Calculated results with some random noise added

When As on Ga's site next to As on Ga's site in zinc-blende GaAs is calculated with approximate HSE06, the reaction energy gain for As_Ga(+1) + As_Ga(+1) → As_Ga–As_Ga(+2) is -0.06 eV.
We ran approximate HSE06 on the C-on-O substitution adjacent to Nb at a site normally held by Hf in monoclinic HfO2 and found that its -2/-3 thermodynamic level below the CBM is -0.05 eV.
When one Mg atom in place of a host Ti atom paired with Mg occupying one Ti site at nearest-neighbour distance in anatase TiO2 (space group I41/amd) is calculated with approximate HSE06, the complex binding energy for total charge -4 is -0.48 eV.
We ran approximate HSE06 on the O monovacancy paired with substitutional Ga on the Zn site at nearest-neighbour distance in InGaZnO4 (space group P2/m) (an ordered alloy) and found that its charge transition level (+3/+1) below the conduction band minimum is 0.77 eV.
We ran approximate HSE06 on As migration by the interstitial mechanism in BeO (space group P63mc) (wurtzite, charge -1) and found that its rate-limiting migration barrier (in all three dimensions) is 1.18 eV.
We ran approximate HSE06 on a complex of a Sc_Hf substitution and Sr at a Hf site in HfZrO4 (space group Pc) (an ordered alloy) and found that its energy lowering upon pairing, Sc_Hf(0) + Sr_Hf(0) → Sc_Hf–Sr_Hf(0) is 0.53 eV.
When the As_N-V_N complex in wurtzite GaN (space group P63mc) is calculated with approximate HSE06, the (0/-1) level measured from the valence band maximum is 2.9 eV.
When a complex of the La vacancy and a vacant O site in rhombohedral LaAlO3 (space group R-3c) is calculated with approximate HSE06, the neutral-state association energy is 6.61 eV.
We ran approximate HSE06 on F on O's site next to N on O's site in α-Al2O3 and found that its ε(+2/+1) measured down from the conduction band edge is 6.94 eV.
When the O_N-V_N pair in wurtzite AlN (space group P63mc) is calculated with approximate HSE06, the 0/-1 charge-state transition energy above the VBM is 4.4 eV.
When aluminum substituting for scandium paired with nitrogen in place of one oxygen atom in bixbyite Sc2O3 is calculated with approximate HSE06, the transition level above valence band (0/-1) is 2.42 eV.
We ran approximate HSE06 on an extra F atom between lattice sites adjacent to a single Mg atom replacing Si in 4H-SiC (space group P63mc) and found that its binding energy of the neutral pair is 3.05 eV.
We ran approximate HSE06 on a vacancy left by a missing O atom next to a single Hf atom replacing Zr in monoclinic ZrO2 and found that its binding energy (positive if they attract) (between neutral defects) is -0.11 eV.
When a complex of a single C atom replacing S and P occupying one S site at nearest-neighbour separation in bulk 2H-MoS2 is calculated with approximate HSE06, the equilibrium binding energy at mid-gap is 0.63 eV.
We ran approximate HSE06 on diffusing In interstitials, q = +3 in SnO2 (space group P42/mnm) (rutile) and found that its migration barrier (along [0 0 1]) is 0.16 eV.
We ran approximate HSE06 on Al substituting for Si paired with C at a site normally held by O at nearest-neighbour distance in α-quartz SiO2 (remark: Al_Si–C_O(-1) is lower with its parts further apart; Al_Si–C_O(-3) has rearranged away from the named sites; Al_Si–C_O(-3) may not be converged) and found that its ε(-1/-3) referenced to the valence band edge is 5.6 eV.
When mobile interstitial Mo carrying total charge +2 in In0.5Ga0.5As, with In and Ga in alternate (001) planes (the real alloy is mostly random) (unpaired electrons: 2) is calculated with approximate HSE06 (remark: The search reached its limit of time before it had tried every likely hop, so a lower path is likelier than usual; If the spin changes on the way, to 4 unpaired electrons, the barrier in r2SCAN could be as low as 0.62 eV; If the spin changes on the way, to 4 unpaired electrons, the barrier in HSE06 could be as low as 0.62 eV), the migration barrier (within the (0 0 1) plane) is 0.8 eV.
We ran approximate HSE06 on Li_i in charge state +1 in bixbyite Y2O3 and found that its kinetic barrier to long-range diffusion (in all three dimensions) is 0.66 eV.
When interstitial Mn atoms carrying total charge 0 in diamond (unpaired electrons: 1) is calculated with approximate r2SCAN (remark: If the spin changes on the way, to 3 unpaired electrons, the barrier in r2SCAN could be as low as 1.38 eV; If the spin changes on the way, to 3 unpaired electrons, the barrier in HSE06 could be as low as 0.82 eV), the migration barrier (in all three dimensions) is 1.48 eV.
When the 0 state of Ar(i) in GeO2 (α-quartz) is calculated with approximate HSE06, the migration barrier (along [0 0 1]) is 0.52 eV.
We ran approximate HSE06 on the C_O-Hf_In pair in bixbyite In2O3 (remark: C_O–Hf_In(+7) may not be converged; the host may rearrange around C_O–Hf_In(+5); C_O–Hf_In(+5) may not be converged) and found that its E(+7/+5) − E_VBM is 1.23 eV.
When substitutional Cl on the S site directly beside one Cl atom in place of a host S atom in zinc-blende ZnS (space group F-43m) is calculated with approximate HSE06 (remark: the host may rearrange around Cl_S–Cl_S(0)), the binding energy of the neutral pair is 1.11 eV.
When a nearest-neighbor pair of a missing gallium atom and a S_P substitution in zinc-blende GaP is calculated with approximate HSE06, the 0/-1 thermodynamic level (from VBM) is -0.11 eV.
We ran approximate HSE06 on In on Ga's site next to a vacancy of Ga in β-Ga2O3 (remark: In_Ga–v_Ga(-3) may not be converged; In_Ga–v_Ga can rearrange into a lower defect) and found that its transition level above valence band (-2/-3) is 2.27 eV.
We ran approximate HSE06 on Cu on Zn's site next to S on O's site in wurtzite ZnO (remark: Cu_Zn–S_O can rearrange into a lower defect) and found that its complex binding energy with E_F at mid-gap is 0.32 eV.
When the Cl_O-V_O pair in charge state +3 in rock-salt MgO is calculated with approximate r2SCAN, the rate-limiting migration barrier (in all three dimensions) is 2.14 eV.
We ran approximate HSE06 on Si replacing a Ge atom next to a missing Ge atom in germanium and found that its fixed-charge binding energy (q = -3) is -0.7 eV.
We ran approximate HSE06 on N at an O site paired with Y in place of one La atom in hexagonal La2O3 (space group P-3m1) (remark: the host may rearrange around N_O–Y_La(+5); N_O–Y_La(+5) may not be converged; the host may rearrange around N_O–Y_La(+4)) and found that its E(+5/+4) − E_VBM is 1.09 eV.
When a single O atom replacing N and O at a site normally held by N side by side in bulk hexagonal BN is calculated with approximate HSE06, the binding energy of the complex formed via O_N(0) + O_N(0) → O_N–O_N(0) is 1.59 eV.
When vacancy-assisted Zr on Ti sites (with V_Ti) in hcp Ti is calculated with approximate r2SCAN, the migration barrier (in all three dimensions) is 0.26 eV.